Estimated by a model fitted to DFT

Formula; Method; Remark; Result
cubic RbF(100) on top of orthorhombic Zn2SnO4(001) [spinel (100)]; ML-estimated r2SCAN+rVV10; -; ideal work of separation (W_sep) 0.7 J m-2
rhombohedral PdCoO2(0001) on top of SiO2(101) (P41212); ML-estimated r2SCAN+rVV10; this method failed a lab check: work of separation; ideal work of separation (W_sep) 2.8 J m-2
Pm-3m NbRh3(100) on R-3m Ba3As2O8(01-12); ML-estimated r2SCAN+rVV10; this method failed a lab check: work of separation; ideal work of separation (W_sep) 1.1 J m-2
cubic YZn(111) on top of hexagonal MoS2(0001); ML-estimated r2SCAN+rVV10; this method failed a lab check: work of separation; ideal work of separation (W_sep) 1.4 J m-2
Pm-3m Po(100) on Fm-3m CaF2(110); ML-estimated r2SCAN+rVV10; this method failed a lab check: work of separation; ideal work of separation (W_sep) 0.2 J m-2
monoclinic Nb2Se(001) on top of cubic Bi4Si3O12(110); ML-estimated r2SCAN+rVV10; this method failed a lab check: work of separation; ideal work of separation (W_sep) 0.8 J m-2
B2 HoRh(111) on top of orthorhombic ZrTe5(010); ML-estimated r2SCAN+rVV10; -; ideal work of separation (W_sep) 1.9 J m-2
C15 MgCu2(111) on top of GaSe(0001) (P63/mmc); ML-estimated r2SCAN+rVV10; this method failed a lab check: work of separation; ideal work of separation (W_sep) 0.7 J m-2
Pm-3m HfRu(100) on P6/mmm YSi2(10-10); ML-estimated r2SCAN+rVV10; -; ideal work of separation (W_sep) 4.5 J m-2
hexagonal CuS(0001) on top of hexagonal Hf2S(10-10); ML-estimated r2SCAN+rVV10; -; ideal work of separation (W_sep) 2.3 J m-2
tetragonal FeNi(101) on top of hexagonal SrAg5(0001); ML-estimated r2SCAN+rVV10; -; ideal work of separation (W_sep) 2.6 J m-2
C49 ZrSi2(010) on top of monoclinic InTaO4(110); ML-estimated r2SCAN+rVV10; this method failed a lab check: work of separation; ideal work of separation (W_sep) 2.4 J m-2
cubic FeNi3(111) on top of cubic ScPd3(111); ML-estimated r2SCAN+rVV10; -; ideal work of separation (W_sep) 3.6 J m-2
cubic ScAl3(110) on top of rhombohedral KLaTe2(10-14); ML-estimated r2SCAN+rVV10; this method failed a lab check: work of separation; ideal work of separation (W_sep) 0.7 J m-2
γ′-Cu3Al(001) on top of cubic Mo3Si(110); ML-estimated r2SCAN+rVV10; -; ideal work of separation (W_sep) 4.1 J m-2
tetragonal Sn(100) on top of zircon-type HfSiO4(100); ML-estimated r2SCAN+rVV10; this method failed a lab check: work of separation; ideal work of separation (W_sep) 0.6 J m-2
tetragonal MoSi2(110) on top of trigonal SrMg2Sb2(0001); ML-estimated r2SCAN+rVV10; this method failed a lab check: work of separation; ideal work of separation (W_sep) 1.5 J m-2
orthorhombic InI(111) on top of tetragonal BaSrTi2O6(100) [perovskite (110)]; ML-estimated r2SCAN+rVV10; -; ideal work of separation (W_sep) 0.6 J m-2
CuPd(110) on Ti-ended Ti2AlN(0001) (211 MAX structure); ML-estimated r2SCAN+rVV10; this method has passed no lab check, and failed one on pairs that react; separation work 5 J m-2
monoclinic Pd7Se2(001) on top of CsCl-type YbIn(100); ML-estimated r2SCAN+rVV10; -; ideal work of separation (W_sep) 3.3 J m-2
tetragonal Hf3Si2(110) on top of hexagonal LaGa2(0001); ML-estimated r2SCAN+rVV10; -; ideal work of separation (W_sep) 3.4 J m-2
CsCl-type TbZn(100) on top of cubic GaAs(110); ML-estimated r2SCAN+rVV10; this method failed a lab check: work of separation; ideal work of separation (W_sep) 2.2 J m-2
Pnma TiSi(001) on Pnnm CuSe2(001); ML-estimated r2SCAN+rVV10; -; ideal work of separation (W_sep) 2.1 J m-2
CsCl-type ThTe(110) on top of orthorhombic CoB(210); ML-estimated r2SCAN+rVV10; -; ideal work of separation (W_sep) 2.9 J m-2
RuAl(110) in contact with CaSnO3(001); ML-estimated r2SCAN+rVV10; this method failed a lab check: a work of adhesion's change between two substrates; separation work 2.2 J m-2
Pnma Sb2S3(100) on Pnma LaRhO3(100); ML-estimated r2SCAN+rVV10; -; ideal work of separation (W_sep) 1 J m-2
CsCl-type HoHg(100) on top of hexagonal SrCuAs(10-10); ML-estimated r2SCAN+rVV10; this method failed a lab check: work of separation; ideal work of separation (W_sep) 1.9 J m-2
hexagonal Sr(10-11) on top of tetragonal YSi2(001); ML-estimated r2SCAN+rVV10; -; ideal work of separation (W_sep) 1.8 J m-2
P4/nmm WO3(001) on F-43m ZnS(100); ML-estimated r2SCAN+rVV10; -; ideal work of separation (W_sep) 1.1 J m-2
cubic PtSn2(110) on top of MAX-phase Ti2AlN(0001); ML-estimated r2SCAN+rVV10; -; ideal work of separation (W_sep) 3.3 J m-2
cubic FeRh(100) on top of ε-Cu15Si4(100); ML-estimated r2SCAN+rVV10; -; ideal work of separation (W_sep) 3.6 J m-2
hexagonal WS2(0001) on top of trigonal Ac2O3(0001); ML-estimated r2SCAN+rVV10; -; ideal work of separation (W_sep) 0.8 J m-2